a rhombohedral BeMoC<sub>2</sub>(0001) slab in R-3m was studied in ML-DFT (r2SCAN), where its tensile surface stress averaged over directions equals -0.45 N/m.
a rhombohedral Fe<sub>5</sub>Ga<sub>2</sub>C<sub>3</sub>(01-12) slab in R-3m was studied in ML-DFT (r2SCAN), where its tensile surface stress averaged over directions equals 1.88 N/m.
a monoclinic Ca<sub>2</sub>CdSbP(10-1) slab in P2<sub>1</sub>/m was studied in ML-r2SCAN+rVV10, where its tensile surface stress averaged over directions equals 0.27 N/m.
an orthorhombic CaAuSn<sub>3</sub>(001) slab in Cmmm was studied in ML-DFT (r2SCAN), where its tensile surface stress averaged over directions equals 0.83 N/m.
a triclinic NaB<sub>2</sub>S<sub>4</sub>O<sub>16</sub>(100) slab in P-1 was studied in ML-DFT (r2SCAN), where its tensile surface stress averaged over directions equals 0.16 N/m.
Within ML-DFT (r2SCAN), the (100) surface of V2O5 in P41212 is found to have a tensile surface stress averaged over directions of 0.03 N/m.
Within ML-DFT (r2SCAN), a monoclinic Y<sub>12</sub>Ir<sub>6</sub>Pb(010) slab in Pc is found to have a tensile surface stress averaged over directions of 0.73 N/m.
Within ML-DFT (r2SCAN), an orthorhombic AgCr<sub>2</sub>F<sub>7</sub>(100) slab in Imma is found to have a tensile surface stress averaged over directions of 0.44 N/m.
Within ML-DFT (r2SCAN), the (211) surface of Sr2PdZn7 in P-4m2 is found to have a tensile surface stress averaged over directions of 0.44 N/m.
a tetragonal NaMnGe(100) slab in P4/nmm was studied in ML-DFT (r2SCAN), where its tensile surface stress averaged over directions equals 0.16 N/m.
Within ML-DFT (r2SCAN), the (112) surface of SrAu2GaSn in I-4m2 is found to have a tensile surface stress averaged over directions of 1.00 N/m.
Within ML-DFT (r2SCAN), a tetragonal Na<sub>2</sub>HgCl<sub>4</sub>(001) slab in P4/ncc is found to have a tensile surface stress averaged over directions of 0.08 N/m.
Within ML-DFT (r2SCAN), an orthorhombic Li<sub>3</sub>Sb(100) slab in Pmmn is found to have a tensile surface stress averaged over directions of 0.31 N/m.
a tetragonal SrSc<sub>2</sub>O<sub>4</sub>(110) slab in I4<sub>1</sub>/a was studied in ML-DFT (r2SCAN), where its tensile surface stress averaged over directions equals 0.76 N/m.
Within ML-r2SCAN+U, the (010) surface of CoFeO(NO4) in Pnma is found to have a tensile surface stress averaged over directions of 0.73 N/m.
an orthorhombic Cs<sub>2</sub>MgGa<sub>7</sub>(130) slab in Pmc2<sub>1</sub> was studied in ML-DFT (r2SCAN), where its tensile surface stress averaged over directions equals 0.64 N/m.
Within ML-DFT (r2SCAN), the (11-20) surface of Y4Ge3S12 in R3c is found to have a tensile surface stress averaged over directions of 0.84 N/m.
Within ML-DFT (r2SCAN), the (310) surface of Ba2CuWO6 in I4/m is found to have a tensile surface stress averaged over directions of 0.17 N/m.
Within ML-DFT (r2SCAN), NdTl$_{3}$As$_{2}$O$_{8}$ (100) in P2$_{1}$/m, No. 11 is found to have a tensile surface stress averaged over directions of 0.30 N/m.
Within ML-DFT (r2SCAN), an orthorhombic Sr<sub>3</sub>WO<sub>5</sub>Cl<sub>2</sub>(010) slab in Cmcm is found to have a tensile surface stress averaged over directions of 0.24 N/m.
The (001) surface of SmPt4B4 in P42/n was studied in ML-DFT (r2SCAN), where its tensile surface stress averaged over directions equals 2.04 N/m.
Within ML-DFT (r2SCAN), an orthorhombic LiBaYTe<sub>3</sub>(101) slab in Cmcm is found to have a tensile surface stress averaged over directions of 0.45 N/m.
a tetragonal LiBeGaAs<sub>2</sub>(001) slab in P-4m2 was studied in ML-DFT (r2SCAN), where its tensile surface stress averaged over directions equals -0.13 N/m.
Within ML-r2SCAN+rVV10, the (001) surface of PbSn2Se3 in I4/mmm is found to have a tensile surface stress averaged over directions of 0.05 N/m.